Learned estimates of DFT results for possibly hypothetical materials (not calculations).

crystal & method & remark & energy of formation ΔE$_{f}$ [eV per atom] \\
\hline
In$_{39}$B$_{34}$Se$_{27}$ glass (at.%) & ML-r2SCAN+rVV10 & a learned potential made the glass & -0.2 \\